# ML estimates for known or invented materials (not calculations)

When a film of cubic FeNi3(110) on fcc Au(111), lattice match 3 is calculated with ML-r²SCAN+rVV10 (remark: this method failed a lab check), the work of separation is 3.20 J/m².

We ran ML-r²SCAN+rVV10 on a film of fcc Pt(110) on cubic ScF3(100) (remark: this method failed a lab check) and found that its work of separation is 0.51 J/m².

When a film of cubic Ca(100) on α-Ge3N4(10-10), lattice match 2 is calculated with ML-r²SCAN+rVV10 (remark: this method failed a lab check), the work of separation is 3.50 J/m².

When a film of rhombohedral KYS2(10-14) on antifluorite Rh2P(111), lattice match 3 is calculated with ML-r²SCAN+rVV10 (remark: this method failed a lab check), the work of separation is 1.23 J/m².

When Fm-3m Cu(111) on Fm-3m ZrO2(111) is calculated with ML-r²SCAN+rVV10 (remark: this method failed a lab check), the work of separation is 0.90 J/m².

We ran ML-r²SCAN+rVV10 on a film of chalcopyrite AgAlTe2(110) on tetragonal Nb5Si3(100) (remark: this method failed a lab check) and found that its work of separation is 2.14 J/m².

When Immm Li2PdO2(001) on Pm-3m CsPbCl3(110) is calculated with ML-r²SCAN+rVV10 (remark: this method failed a lab check), the work of separation is 0.45 J/m².

When Fm-3m Th(100) on I-42m Ag2BaGeS4(001) is calculated with ML-r²SCAN+rVV10 (remark: this method failed a lab check), the work of separation is 2.33 J/m².

When a film of trigonal MgO2H2(0001) on fcc Au(111) is calculated with ML-r²SCAN+rVV10 (remark: this method failed a lab check), the work of separation is 0.42 J/m².

When a film of tetragonal TiAl(110) on cubic AgSbF6(110) is calculated with ML-r²SCAN+rVV10 (remark: this method failed a lab check), the work of separation is 3.35 J/m².

We ran ML-r²SCAN+rVV10 on Fm-3m DyH2(110) on P63/mmc NiAs(10-10) (remark: this method failed a lab check) and found that its work of separation is 1.98 J/m².

When R-3c Ni3C(10-14) on Pm-3m TiIr3(100) is calculated with ML-r²SCAN+rVV10 (remark: this method failed a lab check), the work of separation is 5.05 J/m².